Surrogate-model predictions

Within surrogate r2SCAN+rVV10, Pm3̄m ruthenium aluminide (110) on a P6₃/mmc lithium phosphide (0001) substrate (remark: this method failed a lab check: work of separation) is found to have an interfacial work of separation of 1.45 J/m².
Within surrogate r2SCAN+rVV10, R3̄m Pt₃Te₄(0001) on an I4̄2d silica(001) substrate (remark: this method failed a lab check: work of separation) is found to have an interfacial work of separation of 0.55 J/m².
Within surrogate r2SCAN+rVV10, a ruthenium aluminide (110)/nickel disilicide (111) stack (remark: this method has passed no lab check, and failed one on pairs that react) is found to have an interfacial work of separation of 3.55 J/m².
Within surrogate r2SCAN+rVV10, P4/mcc NbTe4(111) on Fm-3m Be2C(111) (remark: this method failed a lab check: work of separation) is found to have an interfacial work of separation of 0.51 J/m².
Within surrogate r2SCAN+rVV10, P21/m TaS3(10-2) on Pa-3 MgSe2(100) (remark: this method failed a lab check: work of separation) is found to have an interfacial work of separation of 0.19 J/m².
Within surrogate r2SCAN+rVV10, Pm-3m ScPt(110) on I4/mcm V5Si3(110) is found to have an interfacial work of separation of 3.1 J/m².
Within surrogate r2SCAN+rVV10, a scandium(0001)/lanthanum phosphate (010) stack (remark: this method failed a lab check: a work of adhesion's change between two substrates) is found to have an interfacial work of separation of 1.11 J/m².
Pm-3m LaZn(100) on Fm-3m SrF2(110) was studied in surrogate r2SCAN+rVV10 (remark: this method failed a lab check: work of separation), where its interfacial work of separation equals 0.7 J/m².
Within surrogate r2SCAN+rVV10, Fm3̄m Co₂MnGa(100) on a R3̄m LaCuO₂(011̄2) substrate (remark: this method failed a lab check: work of separation) is found to have an interfacial work of separation of 1.78 J/m².
Fm3̄m actinium(111) on an I4/mcm dinickel boride (101) substrate was studied in surrogate r2SCAN+rVV10, where its interfacial work of separation equals 3.27 J/m².
Within surrogate r2SCAN+rVV10, I4/mmm hafnium dihydride (101) on an I4/mcm pentatungsten trisilicide (101) substrate is found to have an interfacial work of separation of 3.4 J/m².
Within surrogate r2SCAN+rVV10, Pnma hafnium monosilicide (001) on a F4̄3m copper(I) chloride (110) substrate (remark: this method failed a lab check: work of separation) is found to have an interfacial work of separation of 1.77 J/m².
Within surrogate r2SCAN+rVV10, Pm3̄m Sc₃InN(110) on a P4₂/nmc hafnium oxide (100) substrate (remark: this method failed a lab check: work of separation) is found to have an interfacial work of separation of 2.14 J/m².
Within surrogate r2SCAN+rVV10, Pcca BiGaO₃(100) on a P2/c scandium niobate (010) substrate is found to have an interfacial work of separation of 1.42 J/m².
Within surrogate r2SCAN+rVV10, P6̄m2 tantalum nitride (101̄1) on a P6/mmm tantalum diboride (0001) substrate is found to have an interfacial work of separation of 4.92 J/m².
C2/c tantalum pentoxide (100) on a R3̄m RbTmS₂(101̄4) substrate was studied in surrogate r2SCAN+rVV10, where its interfacial work of separation equals 0.7 J/m².